{"compound": "monoclinic TlCu2SiTe3S", "space_group": "Cm, no. 8", "system": "(010) surface plane, from the bulk band edges", "method": "ML-DFT-HSE06", "E_vac − E_VBM [eV]": 5.3}
{"compound": "cubic Zn", "space_group": "Fm-3m, no. 225", "system": "dilute Ti solute", "method": "ML-DFT-r2SCAN", "solution energy E_sol (elemental solute reference) [eV]": -0.4}
{"compound": "a-SiO2/a-HfO2 interface with HoO_x interlayer", "method": "ML-DFT-r2SCAN", "remark": "a learned potential made the glass; this method failed a lab check; the HfO2 is largely crystalline", "ΔVth [V]": -0.34}
{"compound": "fcc Pd", "system": "dilute Mn solute", "method": "ML-DFT-r2SCAN", "solution energy E_sol (elemental solute reference) [eV]": -1.6}
{"compound": "rhombohedral UAgS3", "space_group": "R-3, no. 148", "system": "neutral S vacancy, S-rich regime", "method": "ML-r²SCAN+rVV10", "energy of formation [eV]": 2.2}
{"compound": "glassy Si0.47Sb0.27Ga0.2Ge0.06", "method": "ML-r²SCAN with HSE06's shift", "remark": "a learned potential made the glass; this method failed a lab check", "predicted Tauc optical gap [eV]": 0.8}
{"compound": "triclinic Ti6Zr3Si2N16", "space_group": "P-1, no. 2", "method": "ML-DFT-r2SCAN", "predicted band gap [eV]": 0.3}
{"compound": "hexagonal AlCoIrMg3Ca3", "space_group": "P-6, no. 174", "method": "ML-DFT-r2SCAN", "predicted band gap [eV]": 0.0}
{"compound": "tetragonal SnRu2Fe2", "space_group": "P4/mbm, no. 127", "method": "ML-DFT-r2SCAN", "bulk modulus [GPa]": 190}
{"compound": "Cu2MgGeSe2S2", "space_group": "Pmm2", "method": "ML-DFT-r2SCAN", "isotopically pure average lattice thermal conductivity at 300 K (r2SCAN, BTE) [W/m·K]": 5}
{"compound": "glassy Ta0.56Si0.34Zn0.1O2.18", "method": "ML-r²SCAN+rVV10", "remark": "a learned potential made the glass", "Young's modulus (Y) [GPa]": 79}
{"compound": "Ir (111)–Zr-terminated Zr2SnC (0001) (211 MAX structure) interface", "method": "ML-r²SCAN+rVV10", "remark": "this method failed a lab check", "work of separation [J m-2]": 5.8}
{"compound": "tetragonal CuAsS2", "space_group": "I-42d, no. 122", "method": "ML-DFT-r2SCAN", "remark": "without LO-TO splitting", "highest phonon wavenumber at q = 0 (without LO–TO splitting) [cm^-1]": 335}
{"compound": "a-SiO2/(Sn,Tc)Ox/a-HfO2 (Sn:Tc = 75:25 in the interlayer)", "method": "ML-DFT-r2SCAN", "remark": "a learned potential made the glass; this method failed a lab check; the HfO2 is largely crystalline", "ΔVth [V]": -0.07}
{"compound": "In3Sb5P2Pd2", "space_group": "P-3", "method": "ML-DFT-r2SCAN", "rigidity modulus [GPa]": 27}
{"compound": "In0.125Al0.875As0.25Sb0.75–InGaSb (6.25% In) heterointerface (substrate: Al0.6875Ga0.3125Sb(001))", "method": "ML-HSE06 with spin–orbit coupling", "remark": "this method failed a lab check", "conduction-band edge of In0.0625Ga0.9375Sb above that of In0.125Al0.875As0.25Sb0.75 [eV]": -0.5}